## La$_{2}$O$_{3}$–TiO$_{2}$–Bi$_{2}$O$_{3}$ glass (52.9 mol% La$_{2}$O$_{3}$, 31.9 mol% TiO$_{2}$, 15.1 mol% Bi$_{2}$O$_{3}$)
ML-r2SCAN+rVV10 results
remark: a learned potential made the glass
volumetric mass density: 6.38 g/cm^3

## SiO$_{2}$–Nb$_{2}$O$_{5}$–Ta$_{2}$O$_{5}$ glass (81.7 mol% SiO$_{2}$, 11.2 mol% Nb$_{2}$O$_{5}$, 7.1 mol% Ta$_{2}$O$_{5}$)
ML-r2SCAN+rVV10 results
remark: a learned potential made the glass
volumetric mass density: 3.20 g/cm^3